Compound, Functional, Remark, Dielectric constant κ (static)
"non-crystalline Al–Y–O–N (29.5 at.% Al, 15.9 at.% Y, 27.3 at.% O and 27.3 at.% N)", ML-r²SCAN, a learned potential made the glass, 13.9
"non-crystalline Hf–Al–Zr–O–N (20.1 at.% Hf, 15.4 at.% Al, 7.3 at.% Zr, 16 at.% O and 41.2 at.% N)", ML-r²SCAN, a learned potential made the glass, 21.2
"non-crystalline La–Si–O (28.1 at.% La, 9.9 at.% Si and 62 at.% O)", ML-r²SCAN, a learned potential made the glass, 20.2
amorphous Pt41Y37Al22 oxide, ML-r²SCAN, a learned potential made the glass, 15.1
"non-crystalline Si–P–Ge–O (28.9 at.% Si, 2.6 at.% P, 1.3 at.% Ge and 67.1 at.% O)", ML-r²SCAN, a learned potential made the glass, 3.89
non-crystalline GeTeSe (atomic ratio Ge:Te:Se = 31:55:14), ML-r²SCAN, a learned potential made the glass, 22.0
amorphous Pb60Si40 oxide, ML-r²SCAN, a learned potential made the glass, 14.4
"non-crystalline B–Si–Zr–O–N (20.7 at.% B, 15.3 at.% Si, 5.4 at.% Zr, 31.1 at.% O and 27.6 at.% N)", ML-r²SCAN, a learned potential made the glass, 6.89
"non-crystalline Ge–W–Nb–O (12.5 at.% Ge, 9.6 at.% W, 7 at.% Nb and 71 at.% O)", ML-r²SCAN, a learned potential made the glass, 9.0
amorphous Ta55B27Al18 oxide, ML-r²SCAN, a learned potential made the glass, 11.4
amorphous C64B30N6 at 2.812 g/cm³, ML-r²SCAN, a learned potential made the glass, 14.3
non-crystalline GeSbTeSe (atomic ratio Ge:Sb:Te:Se = 27:14:29:30), ML-r²SCAN, a learned potential made the glass, 24.1
"non-crystalline Si–B–Ge–O (20.5 at.% Si, 12.4 at.% B, 2.5 at.% Ge and 64.6 at.% O)", ML-r²SCAN, a learned potential made the glass, 3.75
"non-crystalline Si–Ca–Al–O (23.5 at.% Si, 7 at.% Ca, 6.2 at.% Al and 63.3 at.% O)", ML-r²SCAN, a learned potential made the glass, 6.08
"non-crystalline Ga–La–Al–O (31.6 at.% Ga, 4.4 at.% La, 4 at.% Al and 60 at.% O)", ML-r²SCAN, a learned potential made the glass, 12.5
amorphous Ga77Mg23 oxynitride with 23% N, ML-r²SCAN, a learned potential made the glass, 11.6
non-crystalline SiTeSe (atomic ratio Si:Te:Se = 64:27:9), ML-r²SCAN, a learned potential made the glass, 12.1
amorphous Sc16Ag69Te15, ML-r²SCAN, a learned potential made the glass, 19.3
"non-crystalline In–Zn–W–O (12.9 at.% In, 11.8 at.% Zn, 11.1 at.% W and 64.3 at.% O)", ML-r²SCAN, a learned potential made the glass, 14.4
"non-crystalline Si–Al–O–N (31.9 at.% Si, 9 at.% Al, 22.4 at.% O and 36.6 at.% N)", ML-r²SCAN, a learned potential made the glass, 7.7
"non-crystalline Si–La–P–O (20.6 at.% Si, 7.8 at.% La, 5.4 at.% P and 66.3 at.% O)", ML-r²SCAN, a learned potential made the glass, 7.5
"non-crystalline Zn–Sc–O (32.6 at.% Zn, 14 at.% Sc and 53.5 at.% O)", ML-r²SCAN, a learned potential made the glass, 15.2
"non-crystalline Ta–Si–Al–Zr–O (15.1 at.% Ta, 10 at.% Si, 3.5 at.% Al, 2.8 at.% Zr and 68.6 at.% O)", ML-r²SCAN, a learned potential made the glass, 10.5
"non-crystalline W–B–O–N (28.3 at.% W, 3.9 at.% B, 21.7 at.% O and 46.1 at.% N)", ML-r²SCAN, a learned potential made the glass, 18.5
"non-crystalline Hf–Zr–Si–O (21.3 at.% Hf, 7.3 at.% Zr, 4.7 at.% Si and 66.7 at.% O)", ML-r²SCAN, a learned potential made the glass, 17.4
amorphous Hf37Sn25In25Ga13 oxide, ML-r²SCAN, a learned potential made the glass, 16.1
non-crystalline SnTeSe (atomic ratio Sn:Te:Se = 13:3:84), ML-r²SCAN, a learned potential made the glass, 10.5
"non-crystalline Si–B–Al–Y–O–N (17.4 at.% Si, 11.9 at.% B, 11.4 at.% Al, 1.7 at.% Y, 28.2 at.% O and 29.4 at.% N)", ML-r²SCAN, a learned potential made the glass, 7.42
"non-crystalline Sn–W–In–O (16.9 at.% Sn, 10.6 at.% W, 2.7 at.% In and 69.7 at.% O)", ML-r²SCAN, a learned potential made the glass, 13.3
amorphous In66Sn25Hf9 oxide, ML-r²SCAN, a learned potential made the glass, 16.3
"non-crystalline Nb–Ca–O–N (21.9 at.% Nb, 17.2 at.% Ca, 38.3 at.% O and 22.5 at.% N)", ML-r²SCAN, a learned potential made the glass, 20.1
"non-crystalline Hf–Nb–O (23.3 at.% Hf, 8.6 at.% Nb and 68.1 at.% O)", ML-r²SCAN, a learned potential made the glass, 20.2